These notes report only estimates from a machine-learned model of what the named methods would give, not calculations or measurements. Some random noise has been added.

The short answer is that the surrogate HSE06 binding energy (cost of moving the two defects far apart, all species neutral) for Bi occupying one Ge site adjacent to the Cu_Ge substitutional defect in Ge (Fd-3m) is about 1.7 eV.
For a pair of adjacent defects in SiGe, ordered as zinc blende (the real alloy is random) comprising one Li atom in place of a host Ge atom and Hf substituting for Si (remark: all defects neutral), the defect-pair binding energy expected from surrogate HSE06 is about 3.3 eV.
Property: pairing energy (isolated neutral defects minus neutral pair, positive if bound); system: a pair of adjacent defects in SiGe comprising one vanadium atom in an interstitial position and one Pt atom in an interstitial position; surrogate HSE06 value: 0.7 eV.
The value we adopt for the surrogate HSE06 sequential binding energy (energy with which the preformed neutral cluster holds one further neutral interstitial) of one S atom in an interstitial position added to the vacancy-dopant cluster GaV in germanium is 3.8 eV.
The entry for W on the Si sublattice adjacent to a substitutional Pd atom in silicon records the surrogate HSE06 pair binding energy (energy of the isolated neutral defects minus that of the neutral pair) as 0.9 eV.
For reference, the surrogate HSE06 binding energy of the added interstitial for the complex formed when a single Nb interstitial joins the vacancy-centred Bi2V cluster in germanium (remark: all defects neutral) is 1.9 eV.
If surrogate HSE06 is used for a complex of W on a host lattice site and one Bi atom in place of a host Si atom at nearest-neighbour separation in Si (Fd-3m), the resulting pair binding energy (energy of the isolated neutral defects minus that of the neutral pair) is 1.71 eV.
With exchange and correlation described by surrogate HSE06, the stepwise interstitial binding energy for the complex formed when an extra Zr atom between lattice sites joins a vacant site bordered by four S in substitutional positions in Si (remark: all defects neutral) is about 1.98 eV.
Based on surrogate HSE06, the neutral-interstitial binding energy for interstitial Pt trapped by a cluster of one In substituted next to a vacancy in Si is estimated at 4.3 eV.
The value we adopt for the surrogate HSE06 interstitial trapping energy (energy before capture minus energy after, neutral charge states throughout) of the complex formed when one Ru atom in an interstitial position joins a dopant-vacancy complex of composition P3V in Ge is 3.90 eV.
In the case of the first-neighbour pair formed by the Re_Si substitutional defect and Sc on the Si sublattice in SiGe, the pair stabilization energy (energy saved by combining two neutral defects into a neutral complex) from surrogate HSE06 is 0.6 eV.
For reference, the surrogate HSE06 complex binding energy (sum of the two neutral formation energies minus that of the neutral pair) for Ta on the Si sublattice as a nearest neighbour of a single Cd atom replacing Si in silicon is about 1.5 eV.
The surrogate HSE06 functional places the interstitial detachment energy (cost of moving the added interstitial far from the cluster, all species neutral) for the Nb interstitial trapped by a monovacancy with one Se substituted in its first shell in Si at 3.1 eV.
